Formula & Symmetry & System & Method & Remark & Result \\
\hline
tetragonal Cu3Ga3Pd9ScSi2 & I-4m2 & - & ML-r2SCAN meta-GGA & - & shear modulus G 48.6 GPa \\
trigonal Al4LaSb5 & P3m1 & - & ML-HSE06 hybrid DFT & - & estimated energy gap 0.81 eV \\
orthorhombic O7Ti3W & Pbam & - & ML-r2SCAN+U+rVV10, with HSE06's ε∞ & - & static dielectric constant ε_0 35.8 \\
Zn0.5625Mg0.4375Se0.1875S0.8125/Hg0.375Cd0.625S0.25Te0.75 heterostructure, pseudomorphic on CdTe(110) & - & - & ML-HSE06 + spin-orbit coupling & this method failed a lab check & conduction band lineup (Hg0.375Cd0.625S0.25Te0.75 measured from Zn0.5625Mg0.4375Se0.1875S0.8125) -0.36 eV \\
trigonal CaMoO6Pd & P312 & - & ML-r2SCAN meta-GGA & - & static dielectric constant ε_0 20.5 \\
hexagonal La3O16V4Y & P6222 & - & ML-r2SCAN meta-GGA & - & B_0 114 GPa \\
triclinic C14H15Cl2N3Zn & P-1 & - & ML-r2SCAN+rVV10 & - & electron effective mass m* 7.3 m0 \\
nickel & - & single germanium impurity atom & ML-r2SCAN meta-GGA & - & heat of solution with respect to the pure elemental solute -0.78 eV \\
tetragonal Hg2Pb9S9 & I4/mmm & - & ML-DD-r2SCANH with spin-orbit coupling & - & estimated energy gap 0.33 eV \\
tetragonal BaO4SbV & P-421m & - & ML-r2SCAN+U and HSE06 & - & static dielectric constant ε_0 14.2 \\
Y6C3Te2 & C2/m & (001) surface & ML-r2SCAN meta-GGA & - & electron work function 4.24 eV \\
orthorhombic Ge2Hg3K2Pb2Se9Te & Aea2 & - & ML-r2SCAN meta-GGA & - & formation energy per atom -0.61 eV/atom \\
Ag2GeS3 & Cc & Ag migration by the vacancy mechanism, charge: 1, path: the easiest & ML-HSE06 on a learned potential's paths & - & migration energy barrier 0.27 eV \\
VSi2Mo2P3O19 & Pca21 & neutral V vacancy, V-rich & ML-r2SCAN+U & - & formation energy 11.26 eV \\
monoclinic Al4CrSi2 & P2/m & - & ML-r2SCAN meta-GGA & - & estimated energy gap 0.00 eV \\
amorphous Al41Ti36Ta23 oxide & - & - & ML-r2SCAN meta-GGA & a learned potential made the glass & total dielectric constant (electronic + ionic) 16.7 \\